Q: What does ML-DFT-r2SCAN give for Ba2O6SrU in R-3, #148?
A: The estimated least direct gap is 2.59 eV.